Output of a DFT surrogate for materials that may not exist (not first-principles results):

monoclinic CoGe2S4 in C2, No. 5 by ML-DFT-r2SCAN → cohesion energy calculated with SO coupling 3.76 eV per atom
cubic Sr2Be3Cd3S8 in P-43m, No. 215 by ML-r2SCAN+rVV10 → largest gap in the vibrational density of states (VDOS) 89 cm^-1
Fm-3m Al(100)/P-6m2 ZrTe(10-10) interface by ML-r2SCAN+rVV10 → d_min (film–substrate) 2.79 Å
orthorhombic magnesium scandium sulfide in Pnnm, No. 58 by ML-DFT-r2SCAN → combined IR intensity of all vibrational modes 5243 km/mol
CaSc4Sn2 in Cmmm by ML-DFT-r2SCAN → bulk modulus −V(∂P/∂V) 56 GPa
orthorhombic Ba3Ga9Zn2 in Immm, No. 71 by ML-DFT-r2SCAN → ħω_p (max) 4.39 eV
monoclinic LaGa4C3N in C2/m, No. 12 by ML-revTPSS → total magnetic moment per atom 0.000 Bohr magnetons per atom
cubic CuCo2Se4 in Fd-3m, No. 227 by ML-DFT-r2SCAN → reflectivity for light of wavelength 650 nm 46.7 %
tetragonal CaMg11 in I4_1/amd, No. 141 by ML-DFT-r2SCAN → hyperbolic bandwidth 0.000 eV
Ti2TaAuHgC2 in P2/m by ML-DFT-r2SCAN → imaginary part of the dielectric constant due to interband transitions at 5 eV 10.3
hexagonal potassium metagermanate in P6_3/mcm, No. 193 by ML-r2SCAN shifted to the HSE06 gap → ordinary index n_o at 589 nm (E ⊥ c) 1.64
monoclinic ordered Na0.5Li0.5MgAlF6 in Cc, No. 9 by ML-r2SCAN+U and HSE06 → elastic tensor component C44 42.7 GPa